Estimated by a model fitted to DFT

| crystal | space group | system | theory | remark | result |
|---|---|---|---|---|---|
| ferroelectric orthorhombic HfO2 | - | La_Hf-Co_i pair | ML-HSE06 | shallow levels aren't counted | energy of the +3/+2 transition above the valence band top 0.37 eV |
| low quartz (SiO2) | - | Sn on Si's site next to interstitial C | ML-estimated HSE06 | shallow levels aren't counted | -1/-2 level relative to the VBM 5.71 eV |
| α-Al2O3 | R-3c | single Be atom replacing Al and one F atom in place of a host O atom on neighbouring sites | ML-estimated HSE06 | shallow levels aren't counted | energy of the +1/0 transition above the valence band top 0.64 eV |
| 2H-WSe2 | - | one Lu atom in place of a host W atom paired with the Cd-on-W substitution at nearest-neighbour distance | surrogate HSE06 | shallow levels aren't counted | +1/0 thermodynamic level (from VBM) 0.14 eV |
| hexagonal GaN | - | C_N-N_i pair | estimated HSE06 | shallow levels aren't counted | position of the +3/+2 level above the VBM 0.4 eV |
| diamond | - | interstitial O beside As in place of one C atom | ML-estimated HSE06 | shallow levels aren't counted | transition level above valence band (+1/-1) 2.69 eV |
| bulk 2H-WS2 | - | Ge on the W sublattice immediately neighbouring Si occupying one W site | ML-HSE06 | shallow levels aren't counted | -2/-3 thermodynamic level (from VBM) 1.35 eV |
| rutile SnO2 | P42/mnm | single Cl atom replacing O directly beside a single S atom replacing O | estimated HSE06 | shallow levels aren't counted | ε(+7/+5) referenced to the valence band edge 0.3 eV |
| Si-I | - | interstitial Co beside Cl in place of one Si atom | surrogate HSE06 | shallow levels aren't counted | +1/0 level, VBM-referenced 0.73 eV |
| anatase TiO2 | - | F on the O sublattice with Be at a site normally held by Ti as its nearest neighbour | ML-HSE06 | shallow levels aren't counted | +1/-1 ionization level above the VBM 1.14 eV |
| c-In2O3 | - | Br_O-Zn_In complex | ML-estimated HSE06 | shallow levels aren't counted | +1/0 thermodynamic level (from VBM) 0.84 eV |
| monoclinic ZrO2 | - | Sr replacing a Zr atom next to Zn replacing a Zr atom | ML-estimated HSE06 | shallow levels aren't counted | position of the 0/-1 level above the VBM 1.11 eV |
| cubic BN | - | Ga_B substitutional defect as a nearest neighbour of Na at an interstitial site | ML-predicted HSE06 | shallow levels aren't counted | location of ε(0/-1) above the valence band edge 5.43 eV |
| 4H-SiC | - | Cl on C's site next to Na on Si's site | ML-estimated HSE06 | shallow levels aren't counted | energy of the +2/+1 transition above the valence band top 0.54 eV |
| zinc-blende GaSb | - | nearest-neighbor pair of an O atom at an interstitial site and a vacancy on the Ga site | ML-estimated HSE06 | shallow levels aren't counted | transition level above valence band (-1/-2) 0.53 eV |
| MgO | Fm-3m | C interstitial beside substitutional Na on the Mg sublattice | ML-predicted HSE06 | shallow levels aren't counted | transition level above valence band (0/-1) 3.86 eV |
| cubic Sc2O3 | - | As on Sc's site next to Zr on Sc's site | ML-estimated HSE06 | shallow levels aren't counted | ε(+1/-1) − E_V 4.22 eV |
| diamond-cubic Ge | - | one Li atom in an interstitial position and a single Sb atom replacing Ge on neighbouring sites | ML-predicted HSE06 | shallow levels aren't counted | +2/0 level relative to the VBM 0.64 eV |
| rhombohedral LaAlO3 | - | Se on O's site next to interstitial Cr | estimated HSE06 | shallow levels aren't counted | ε(+6/+5) referenced to the valence band edge 0.32 eV |
| α-SnO | P4/nmm | complex of Cu in place of one Sn atom and Ga on the Sn site | ML-predicted HSE06 | shallow levels aren't counted | +1/0 ionization level above the VBM 0 eV |
| HfSiO4 | I41/amd | one H atom in an interstitial position adjacent to Zn substituting for Si | surrogate HSE06 | shallow levels aren't counted | thermodynamic -1/-3 level above the valence band 5.84 eV |
| zinc-blende ZnTe | - | Ta_Zn substitutional defect paired with Ta substituting for Zn at nearest-neighbour distance | ML-HSE06 | shallow levels aren't counted | +2/+1 thermodynamic level (from VBM) 1.29 eV |
| hexagonal La2O3 | - | nearest-neighbor pair of an extra, interstitial nickel atom and a tungsten atom occupying a lanthanum site | ML-predicted HSE06 | shallow levels aren't counted | transition level for -2/-3 relative to the VBM 4.74 eV |
| zinc-blende GaP | - | nearest-neighbour pair of H at an interstitial site and the P_i defect | surrogate HSE06 | shallow levels aren't counted | ε(+1/0) above the valence band maximum 0.37 eV |